NpO₅RbTl₂ in Immm, No. 71 was studied in ML-r2SCAN, where its density-of-states mass of conduction electrons equals 19.4 m_0.
Within ML-r2SCAN shifted to the HSE06 gap+SOC, Cs4PoSe in P4/mmm is found to have a long-wavelength birefringence of 0.0092.
AsC₂S₆Tl in P2₁, No. 4 was studied in ML-r2SCAN+rVV10 and r2SCAN, where its C33 equals 26 GPa.
Within ML-r2SCAN, Mo(N3)3 in Pm-3m is found to have a density of states at the Fermi energy including spin-orbit interaction of 0.180 per eV per atom.
PbS₆Sc₂Zr in P2₁, No. 4 was studied in ML-r2SCAN, where its sub-bandgap reflectance equals 0.229.
Within ML-r2SCAN, Cu₂Ga₃HfInSe₇ in P2₁/m, No. 11 is found to have a mean atomic volume of 23.6 Å³ per atom.
Ag₇La in I4/mmm, No. 139 was studied in ML-r2SCAN, where its width of the photon-energy range with hyperbolic dispersion equals 0.000 eV.
Within ML-r2SCAN, C₂Lu₃N₈Nb₃ in P-1, No. 2 is found to have an optical reflectivity R at 550 nm of 32.1 %.
AgLaOTe in P4/nmm, No. 129 was studied in ML-r2SCAN, where its electron polaron coupling constant α equals 1.39.
A Naᵢ center in KNa₂NbS₄ in P-42₁c, No. 114 was studied in ML-r2SCAN+rVV10 with HSE06 band edges (remark: further charges may be stable), where its (0/-) acceptor level below the conduction band equals 0.06 eV.
Within ML-r2SCAN, Ir₂LaTiZr in I-4m2, No. 119 is found to have a real permittivity ε′ at 633 nm of 1.8.
Within ML-r2SCAN, CoRuSi in Amm2, No. 38 is found to have a width of the photon-energy range with hyperbolic dispersion of 0.000 eV.
HoNa₂O₄Y in R3m, No. 160 was studied in ML-r2SCAN, where its hole density-of-states effective mass equals 8.1 m_0.
Within ML-r2SCAN, BaGa₂Se₄ in Cccm, No. 66 is found to have a universal anisotropic index of 0.47.
Ba₂K₅NaO₈SeSi₂ in P3m1, No. 156 was studied in ML-r2SCAN+rVV10, where its Young's modulus E equals 63 GPa.
Within ML-r2SCAN, Ra8Cd4Sn3Bi in P4/mmm is found to have a calculated density of 6.91 g/cm^3.